Formula & Space group & Case & Method & Em [eV] \\
\hline
C9H11N3O2S & Cc, No. 9 & migration of the N vacancy, ion charge: 3, path: the easiest & ML-HSE06 on a learned potential's paths & 1.1 \\
C6H14ClNO & P21, No. 4 & migration of the N vacancy, ion charge: 2, path: the easiest & ML-HSE06 on a learned potential's paths & 1.2 \\
Rb2AgAs & Cmcm, No. 63 & migration of the Rb vacancy, ion charge: 3, path: the easiest & ML-r2SCAN on a learned potential's paths & 0.2 \\
Cs3OAt & P63/mmc, No. 194 & At_i migration, ion charge: 1, path: the easiest & ML-HSE06 on a learned potential's paths & 0.2 \\
Al(IO3)3 & P63, No. 173 & migration of the O vacancy, ion charge: -2, path: the easiest & ML-r2SCAN on a learned potential's paths & 0.7 \\
Y2Te3 & R-3m, No. 166 & Te_i migration, path: the easiest & ML-HSE06 on a learned potential's paths & 0.6 \\
Hf3Ru2 & R-3m, No. 166 & migration of the Ru vacancy, path: the easiest & ML-r2SCAN on a learned potential's paths & 3.1 \\
CuMg2O3 & P4/nmm & Mg migration by the vacancy mechanism, charge: 3, path: the easiest & ML-r2SCAN on a learned potential's paths & 1.3 \\
Na2SnS3 & Cmc21, No. 36 & migration of the Na vacancy, ion charge: 1, path: the easiest & ML-HSE06 on a learned potential's paths & 0.3 \\
Ba3In2O6 & I4/mmm, No. 139 & migration of the O vacancy, ion charge: -2, path: the easiest & ML-HSE06 on a learned potential's paths & 0.5 \\
TmPt2Si2 & I4/mmm, No. 139 & migration of the Tm vacancy, path: the easiest & ML-r2SCAN on a learned potential's paths & 3.6 \\
SrAlV3SnO12 & P21/m, No. 11 & O_i migration, path: the easiest & ML-r2SCAN on a learned potential's paths & 1.2 \\
C14H17NO3 & Fddd, No. 70 & migration of the O vacancy, ion charge: -2, path: the easiest & ML-HSE06 on a learned potential's paths & 1.2 \\
Zn2AuSbO6 & I212121, No. 24 & migration of the O vacancy, ion charge: -2, path: the easiest & ML-r2SCAN on a learned potential's paths & 1.1 \\
Zn2SiO4 & Im-3m, No. 229 & migration of the Zn vacancy, ion charge: 2, path: the easiest & ML-HSE06 on a learned potential's paths & 0.5 \\
RbKLiFeF6 & F-43m, No. 216 & F_i migration, ion charge: -1, path: the easiest & ML-r2SCAN on a learned potential's paths & 0.1 \\